Learned estimates of DFT results for real and hypothetical materials

amorphous 69La2O3-21Ta2O5-10Nb2O5 (mol%) | ML-r2SCAN with HSE06's shift (remark: a learned potential made the glass; this method failed a lab check) | predicted Tauc optical gap: 4.85 eV
amorphous 43.7Al2O3-41.3ZrO2-15.1Y2O3 (mol%) | ML-r2SCAN with HSE06's shift (remark: a learned potential made the glass; this method failed a lab check) | predicted Tauc optical gap: 5.54 eV
amorphous Al0.64B0.36O0.719N0.521 | ML-r2SCAN with HSE06's shift (remark: a learned potential made the glass; this method failed a lab check) | predicted Tauc optical gap: 4.96 eV
amorphous In44Ge22Te34 | ML-r2SCAN with HSE06's shift (remark: a learned potential made the glass; this method failed a lab check) | predicted Tauc optical gap: 0.27 eV
amorphous Al64Ge22La14 oxynitride with 41% N | ML-r2SCAN with HSE06's shift (remark: a learned potential made the glass; this method failed a lab check) | predicted Tauc optical gap: 4.29 eV
amorphous Si0.68Al0.32O1.162N0.452 | ML-r2SCAN with HSE06's shift (remark: a learned potential made the glass; this method failed a lab check) | predicted Tauc optical gap: 5.62 eV
amorphous Ag21Si79 | ML-r2SCAN with HSE06's shift (remark: a learned potential made the glass; this method failed a lab check) | predicted Tauc optical gap: 0.95 eV
amorphous Hf52Ti29Zr19 oxide | ML-r2SCAN with HSE06's shift (remark: a learned potential made the glass; this method failed a lab check) | predicted Tauc optical gap: 4.33 eV